At the ML-DFT (r2SCAN) level, hexagonal NaY2O3(0001) surface (P63/mmc) shows a surface energy σ of 0.52 J m-2.
According to ML-r2SCAN+rVV10, Fd-3m TiW(111) [bcc (111)] on Pnma GdScO3(001) (remark: this method failed a lab check) has a work of separation (WoS) of 2.54 J m-2.
According to ML-DFT (r2SCAN), Hf3Si2 in contact with ZnO(0001) has a specific interfacial energy of -3.36 J m-2.
According to ML-DFT (r2SCAN), orthorhombic Ca6PS4(151) surface (Cmcm) has a WF of 2.50 eV.
At the ML-DFT (r2SCAN) level, a neutral missing N atom (v_N) in orthorhombic Ce3ReN6 (Cmc21) (μ_N at the N-rich limit) shows an energy of formation of 1.61 eV.
According to ML-r2SCAN+rVV10, Na(110) on Mo-ended MoC(0001) (tungsten carbide structure) (remark: this method failed a lab check) has an interfacial cleavage energy of 1.30 J m-2.
According to ML-DFT (r2SCAN), cubic NbNi4Zn (F-43m) has a plasma energy of 3.14 eV.
At the ML-r2SCAN+U level, trigonal Ac3SmSc4O12 (P321) shows a K_0 of 159 GPa.